Surrogate-model predictions

{"formula": "beta-Si3N4", "sg": "P63/m", "case": "C on Si's site next to Sn on Si's site", "xc": "surrogate HSE06", "binding energy Eb (isolated defects minus complex) for (C(Si)-Sn(Si))^{-2} formed from C(Si)^{-2} + Sn(Si)^{0} [eV]": 1.06}